* glassy Zn0.64Si0.2P0.16O1.44: ML-DFT-r2SCAN (remark: a learned potential made the glass) static dielectric constant 8.8
* glassy ZrGeHfOx (Zr:Ge:Hf = 73:19:8): ML-DFT-r2SCAN (remark: a learned potential made the glass) static dielectric constant 19.8
* amorphous In26As18Se56: ML-DFT-r2SCAN (remark: a learned potential made the glass) static dielectric constant 17.1
* glassy La0.49Hf0.3Al0.21O1.65: ML-DFT-r2SCAN (remark: a learned potential made the glass) static dielectric constant 20.3
* glassy Te0.68Ge0.28Sn0.04: ML-DFT-r2SCAN (remark: a learned potential made the glass) static dielectric constant 31.3
* amorphous Hf52Y27Ta21 oxide: ML-DFT-r2SCAN (remark: a learned potential made the glass) static dielectric constant 19.6
* glassy Si0.57O0.35H0.08 (mass density 2.418 g cm⁻³): ML-DFT-r2SCAN (remark: a learned potential made the glass) static dielectric constant 10.7
* amorphous In59Ge19Si12Zn10 oxide: ML-DFT-r2SCAN (remark: a learned potential made the glass) static dielectric constant 12.8
* amorphous Si52Al33B8Ti7 oxide: ML-DFT-r2SCAN (remark: a learned potential made the glass) static dielectric constant 5.36
* glassy Ge0.86Al0.09Sn0.05Ox: ML-DFT-r2SCAN (remark: a learned potential made the glass) static dielectric constant 6.17
* amorphous Si86Al10La4 oxide: ML-DFT-r2SCAN (remark: a learned potential made the glass) static dielectric constant 4.62
* amorphous Pb89Ta11 oxide: ML-DFT-r2SCAN (remark: a learned potential made the glass) static dielectric constant 20.7
* glassy Sn0.63Ge0.22Ga0.15O1.93: ML-DFT-r2SCAN (remark: a learned potential made the glass) static dielectric constant 13.0
* glassy In0.42Zn0.23Al0.23Ga0.12Ox: ML-DFT-r2SCAN (remark: a learned potential made the glass) static dielectric constant 13.1
* glassy H0.45Te0.43N0.12 (mass density 2.355 g cm⁻³): ML-DFT-r2SCAN (remark: a learned potential made the glass) static dielectric constant 19.6
* amorphous Ga55Pb20Zr17Ta8 oxide: ML-DFT-r2SCAN (remark: a learned potential made the glass) static dielectric constant 16.3